Within ML-r²SCAN, the crystalline Pt3Ru/amorphous Al2O3 interface, with 4.5 O/nm² at the interface (remark: a learned potential made the glass; this method failed a lab check) is found to have an effective work function of 6.2 eV.
Within ML-r²SCAN, the Al3Cu/amorphous HfSiO4 interface, with 2 O/nm² at the interface (remark: a learned potential made the glass; this method failed a lab check) is found to have an effective work function of 3.9 eV.